Surrogate-model predictions

Within ML-predicted r2SCAN+rVV10, Tl(0001) on NbN(110) (rock salt structure) (remark: this method has passed no lab check, and failed one on pairs that react) is found to have a work of separation of 1.68 J/m².

Ra(100) covered by VTc(100) was studied in ML-predicted r2SCAN+rVV10, where its work of separation equals 1.57 J/m².

Within ML-predicted r2SCAN+rVV10, cubic BN(110) covered by AlSb(110) is found to have a work of separation of 0.53 J/m².

Within ML-predicted r2SCAN+rVV10, C2/m Ga2O3(100) on Pnnm FeSe2(010) is found to have a work of separation of 0.35 J/m².

Within ML-predicted r2SCAN+rVV10, TaO2(100) covered by TiTe2(0001) is found to have a work of separation of 0.33 J/m².

Within ML-predicted r2SCAN+rVV10, Al(111) on LaGaO3(010) (orthorhombic perovskite structure) (remark: this method failed a lab check: a work of adhesion's change between two substrates) is found to have a work of separation of 2.33 J/m².

R3m ZrCl2(0001) on R-3m BaTiF6(01-12) was studied in ML-predicted r2SCAN+rVV10, where its work of separation equals 0.23 J/m².

hexagonal CdSe(11-20) covered by GaSb(110) was studied in ML-predicted r2SCAN+rVV10, where its work of separation equals 0.38 J/m².